Calculated results with some random noise added

Compound; Symmetry; Case; Functional; Remark; Result
monoclinic zirconia; -; C-Sr pair (C(O)–Sr(Zr)); approximate HSE06; -; (1-/0) defect level above the top of the valence band 3.22 eV
zinc-blende gallium arsenide; F4̄3m; B-N pair (B(Ga)–N(As)); approximate HSE06; B_Ga–N_As(-2) has rearranged away from the named sites; binding energy Eb ((B(Ga)-N(As))′′ from B(Ga)× + N(As)× + 2 e⁻, positive = bound) 0.79 eV
wurtzite ZnO; P63mc; S on O's site next to interstitial H; approximate HSE06; -; binding energy Eb (EF at the CBM, positive = bound) 0.08 eV
monoclinic hafnium oxide; -; Al-Sn pair (Al(Hf)–Sn(Hf)); approximate HSE06; -; (3-/1-) defect level above the top of the valence band 4.26 eV
alpha-quartz silica; P3₂21; As-C pair (As(Si)–C(Si)); approximate HSE06; the host may rearrange around As_Si–C_Si(-1); (1-/1+) defect level above the top of the valence band 4.23 eV
zircon (ZrSiO₄); -; La-N pair (La(Zr)–N(O)); approximate HSE06; -; (1-/0) defect level above the top of the valence band 1.98 eV
zinc-blende GaP; F-43m; S on P's site next to a vacancy of Ga; approximate HSE06; -; (1-/0) defect level above the top of the valence band 0.46 eV
rock-salt magnesium oxide; -; F-vacancy pair (F(O)–v(O)); approximate HSE06; -; (1+/2+) defect level above the top of the valence band 3.24 eV
α-quartz germanium dioxide; P3₁21; Al-H pair (Al(Ge)–Hᵢ); approximate HSE06; -; binding energy Eb (Fermi level at the host's own trapped hole's level, positive = bound) -0.26 eV
A-type lanthanum oxide; -; N-Y pair (N(O)–Y(La)); approximate HSE06; -; binding energy Eb ((N(O)-Y(La))× from N(O)× + Y(La)×, positive = bound) 0.01 eV
4H-silicon carbide; -; B-C pair (B(C)–Cᵢ); approximate HSE06; B_C–C_i(+3) has rearranged away from the named sites; binding energy Eb ((B(C)-Cᵢ)••• from B(C)• + Cᵢ••, positive = bound) 5.22 eV
hafnium silicate; I4₁/amd; migration of the K interstitial, zircon-type, 1+ charge state; approximate r2SCAN; -; migration barrier Em in the [0 0 1] direction 0.24 eV